Within ML-r²SCAN, a crystalline HfTiC₂/HfSiO₄ stack (remark: a learned potential made the glass; this method failed a lab check) is found to have an effective work function of 4.87 eV.